Machine-learning estimates, not calculations

At the surrogate HSE06 level, Zr migration by the interstitial mechanism in ZnTe in F-43m (zinc-blende, charge 0) shows a migration barrier of 1.32 eV.
At the ML-estimated r2SCAN level, scandium interstitial migration in aluminium oxide in R-3c (corundum, q = +3) shows a migration barrier of 3.64 eV.
At the ML-estimated HSE06 level, titanium interstitial migration in tin(II) oxide in P4/nmm (tetragonal, q = +2) shows a migration barrier of 1.07 eV.
At the estimated HSE06 level, diffusion of carbon-site hydrogen via carbon vacancies in carbon in Fd-3m (diamond-cubic, q = -1) shows a migration barrier of 4.99 eV.
At the ML-estimated HSE06 level, zirconium interstitial migration in lithium metatantalate in R3c (rhombohedral, q = +2) shows a migration barrier of 2.22 eV.
At the ML-HSE06 level, Zr migration by the vacancy mechanism in BeO in P63mc (wurtzite, on Be's site, paired with a vacancy of Be, charge 0) shows a migration barrier of 2.41 eV.
According to ML-predicted r2SCAN, bismuth interstitial migration in zinc monoxide (q = +3) has a migration barrier of 1.2 eV.
According to ML-r2SCAN, diffusion of carbon-site hydrogen via carbon vacancies in carborundum in P63mc (4H, q = -1) has a migration barrier of 3.18 eV.
According to ML-predicted HSE06, Lu migration by the interstitial mechanism in GeO2 in P42/mnm (rutile, charge +1) has a migration barrier of 1.48 eV.
According to ML-estimated HSE06, nitrogen interstitial migration in cadmium(II) telluride (q = -1) has a migration barrier of 1.04 eV.
According to surrogate r2SCAN, diffusion of oxygen-site nitrogen via oxygen vacancies in indium sesquioxide in Ia-3 (bixbyite, q = +3) has a migration barrier of 1.48 eV.
According to estimated r2SCAN, diffusion of boron-site tantalum via boron vacancies in boron monoarsenide in F-43m (zinc-blende, q = -2) has a migration barrier of 3.56 eV.
At the surrogate HSE06 level, bismuth interstitial migration in calcium difluoride in Fm-3m (fluorite-type, q = +1) shows a migration barrier of 1.25 eV.
At the ML-estimated r2SCAN level, aluminum interstitial migration in hafnium dioxide in P21/c (monoclinic, q = +1) shows a migration barrier of 2.5 eV.
According to surrogate r2SCAN, zirconium interstitial migration in scandium(III) oxide in Ia-3 (bixbyite, q = 0) has a migration barrier of 1.86 eV.
At the ML-r2SCAN level, iron interstitial migration in magnesium monoxide (q = +3) shows a migration barrier of 0.88 eV.